Surrogate-model predictions

Calculations on an interstitial O atom next to an interstitial F atom in zinc-blende ZnS with ML-predicted HSE06 yield a stabilization energy of the pair in F_i(-1) + O_i(-2) → F_i–O_i(-3) of -0.56 eV.
With ML-HSE06, we obtain for the Al_Ti-C_O complex in anatase TiO2 (space group I41/amd) a binding energy of the -3 complex of -0.37 eV.
With surrogate HSE06, we obtain for a complex of Lu substituting for Hf and a N_O substitution in m-HfO2 a stabilization energy of the pair in Lu_Hf(-1) + N_O(+4) → Lu_Hf–N_O(+3) of 1.2 eV.
With ML-estimated HSE06, we obtain for the Fe interstitial directly beside the V_Zn defect in wurtzite ZnO (space group P63mc) a complex binding energy, v_Zn(-1) + Fe_i(+2) → v_Zn–Fe_i(+1) of 4.1 eV.
Calculations on a Cl atom at an interstitial site paired with an extra, interstitial K atom in Si2N2O (space group Cmc21) with ML-HSE06 yield a binding energy with the Fermi level at the conduction band's bottom of 0.91 eV.
With ML-estimated HSE06, we obtain for Au on C's site next to P on C's site in 4H-SiC a pair binding energy at total charge -1 of 0.85 eV.
With ML-HSE06, we obtain for Sn in place of one Al atom beside Si in place of one Al atom in w-AlN a binding energy (positive if they attract) (Si_Al(-1) + Sn_Al(-1) → Si_Al–Sn_Al(-2)) of 1.04 eV.
With surrogate HSE06, we obtain for C on Al's site next to Cd on Al's site in theta-Al2O3 (space group C2/m) a neutral binding energy of 4.66 eV.
Calculations on Zr on Y's site next to interstitial C in bixbyite Y2O3 with ML-predicted HSE06 yield a binding energy (positive if they attract) (Zr_Y(+1) + C_i(-2) → Zr_Y–C_i(-1)) of 1.22 eV.
Calculations on a complex of F on the O site and a Na_i interstitial in tetragonal GeO2 with ML-estimated HSE06 yield a pair binding energy (F_O(+1) + Na_i(+1) → F_O–Na_i(+2)) of -0.3 eV.
Calculations on Fe on Ga's site next to interstitial Cu in wurtzite GaN with ML-estimated HSE06 yield a neutral complex dissociation energy of 1.64 eV.
Calculations on Sn in place of one Si atom next to an extra, interstitial H atom in beta-Si3N4 with ML-predicted HSE06 yield a binding energy (positive if they attract) (between neutral defects) of 0.37 eV.
Calculations on a Cu atom at an interstitial site beside S at an O site in alpha-SnO (space group P4/nmm) with surrogate HSE06 yield an energy lowering upon pairing, S_O(0) + Cu_i(+1) → S_O–Cu_i(+1) of 0.15 eV.
Calculations on the N_O substitutional defect immediately neighbouring substitutional C on the Zr site in Hf0.5Zr0.5O2 in hafnia's polar orthorhombic form, with Hf and Zr in alternate (001) planes with ML-predicted HSE06 yield a binding energy (positive if they attract) (Fermi level at the conduction band's bottom) of -0.17 eV.
With surrogate HSE06, we obtain for one Te atom in place of a host Si atom next to Cu at an interstitial site in c-Si a neutral-state association energy of 0.61 eV.
Calculations on a complex of N in place of one O atom and a F atom at an interstitial site in monoclinic Ga2O3 with ML-HSE06 yield a binding energy (positive if they attract) (between neutral defects) of 1.33 eV.